Estimates for ideal, clean interfaces

formula  functional  remark  W_sep [J/m2]
Fd-3m PrPt2(100) on P-4m2 Ga2AsP(001) [zincblende (100)]  ML-predicted r²SCAN+rVV10  this method failed a lab check: work of separation  2.79
PrH2 (110) on an YGe3 (021) substrate  ML-predicted r²SCAN+rVV10  -  1.58
YGe3 (010) on a Ru5Si3 (100) substrate  ML-predicted r²SCAN+rVV10  -  3.81
LuN (100) on a NdAlO3 (01-12) substrate  ML-predicted r²SCAN+rVV10  -  1.06
I41md TaAs(001) on C2/m Zn2V2O7(110)  ML-predicted r²SCAN+rVV10  this method failed a lab check: work of separation  2.78
Cmce CoGe2(110) on P212121 BaGeO3(001)  ML-predicted r²SCAN+rVV10  this method failed a lab check: work of separation  0.87
MoP (10-11) on a LaRh (010) substrate  ML-predicted r²SCAN+rVV10  -  2.53
TlCl (100) on a ZnO (10-10) substrate  ML-predicted r²SCAN+rVV10  -  0.45
Hf5Te4 (100) on a TiPtGe (110) substrate  ML-predicted r²SCAN+rVV10  this method failed a lab check: work of separation  1.51
I4/mmm Y2BiO2(101) on Cc Ga2S3(010)  ML-predicted r²SCAN+rVV10  this method failed a lab check: work of separation  1.22
P6/mmm FeSn(10-10) on Pna21 MgGeN2(100)  ML-predicted r²SCAN+rVV10  this method failed a lab check: work of separation  1.61
LiF (100) on a Ca4P2O (001) substrate  ML-predicted r²SCAN+rVV10  -  0.49
Immm Ti3B4(001) on Pnma CoB(110)  ML-predicted r²SCAN+rVV10  -  4.7
LaSeF (10-10) on a CaCN2 (01-12) substrate  ML-predicted r²SCAN+rVV10  -  0.53
Sr4As2O (001) on a La4Ti3O12 (10-14) substrate  ML-predicted r²SCAN+rVV10  -  1.05
SrNbO3 (100) on an YPt3 (110) substrate  ML-predicted r²SCAN+rVV10  -  3.79
HfRu (100) on a BaMoO3 (100) substrate  ML-predicted r²SCAN+rVV10  -  3.36
rhombohedral CuAlO2 (01-12) on a NdB3O6 (10-1) substrate  ML-predicted r²SCAN+rVV10  -  0.89
Pd (111) on an α-cristobalite-type SiO2 (001) substrate  ML-predicted r²SCAN+rVV10  this method failed a lab check: a work of adhesion's change between two substrates  1.7
TaB (111) on a NdSb (100) substrate  ML-predicted r²SCAN+rVV10  -  2.11
Ti2GaN (0001) on an Al (111) substrate  ML-predicted r²SCAN+rVV10  -  4.01
Ta4N5 (001) on a CuGaO2 (01-12) substrate  ML-predicted r²SCAN+rVV10  this method failed a lab check: work of separation  1.38
P6/mmm LaGa2(0001) on Pm-3m LaAlO3(110)  ML-predicted r²SCAN+rVV10  this method failed a lab check: work of separation  1.42
Sr3SnO (100) on an InTe (111) substrate  ML-predicted r²SCAN+rVV10  -  1.55